Estimates, from a fitted model

For each compound: ML-estimated high-frequency permittivity; ML-estimated melting point [kelvins]; ML-estimated Youngs modulus [GPa]; ML-estimated formation enthalpy per atom [eV/atom]
Ni3MgNb2O9: 4.6 1935 210 -2.3
Ca0.75Ba0.25F2: 2.1 1511 90 -4.2
LiNbSiO5: 3.7 1516 150 -2.9
Rb3Fe3SbP3O13: 2.9 1240 72 -2.2
Hg2SbBr7: 4.8 484 17 -0.61
Rb0.1Li0.9F: 1.9 989 90 -3.2
Ba7NbO12: 3.7 1733 80 -2.8
K2Nb2Nd2O13Zr2: 4.3 2076 160 -3.3
CsN0.2Cl0.8O4: 2.2 507 15 -0.75
NaLi2Ga2Br9: 3.0 525 17 -1.4
InB2As3: 11 1307 150 -0.01
LaTeAsO: 11 1462 69 -2.1
TbCdO3: 4.3 1790 130 -2.6
Bi0.63Y0.37VO4: 5.1 1410 100 -2.4
Be0.95Zn0.05SeO4H2: 2.9 698 54 -1.5
ErTiO3: 4.3 2379 200 -3.6
Pb2BrF9: 2.7 453 24 -1.6
Cd0.8Ca0.2F2: 2.3 1283 90 -2.8
ZnI1.99F0.01: 4.1 717 20 -0.76
MnBi0.11Sb1.89Te4: 30 886 43 -0.25
Bi2FeS4: 11 1079 50 -0.42
InMgTe2: 10 1084 45 -0.67
EuCd2CoAs3: 15 1163 76 -0.55
Co0.75Mn0.25Br: 5.0 821 28 -0.64